All results below come from a machine-learned surrogate that estimates what the named method would give; none is a calculation or measurement. Some random noise has been added.

For the Nb(110)-on-S-terminated Ti2SC(0001) (211 MAX type) interface carrying an amount of B equivalent to 1/3 ML (remark: not checked against measurements), the ML-estimated r2SCAN work of separation (relaxed separated slabs minus the joined interface, per unit area, with the impurity on its preferred side) is about 2.3 J/m^2.
For substitutional Ge on the Si site sitting between the RhSi film and the Si(110) surface (remark: an idealized interface), the energy of segregation (dopant at the optimal interface site minus dopant in the semiconductor) at the ML-estimated r2SCAN level of theory is 0.3 eV.
The short answer is that the ML-estimated r2SCAN energy of segregation (dopant at the optimal interface site minus dopant in the semiconductor) for substitutional B on the Si site at the boundary between SiGe(001) and a film of ScGe (remark: an idealized interface) is -1.1 eV.
In the case of an extra vanadium atom between lattice sites sitting between the Re film and the Ge(110) surface (remark: an idealized interface), the segregation energy per dopant atom from ML-estimated r2SCAN is -2.4 eV.
The ML-estimated r2SCAN value of the relaxed separation energy per unit area for TiN(001) on VB(111) (CrB type) with 6.7e14 atoms/cm² of Cr trapped beneath the film (remark: not checked against measurements) is 1.94 J/m^2.
Property: segregation energy (energy change on moving the dopant from inside the semiconductor to its most stable interface site); system: one B atom in an interstitial position at the buried interface of Au3Zn (relaxed from COD 1510522)-covered Si(111) (remark: an idealized interface); ML-estimated r2SCAN value: -2.57 eV.
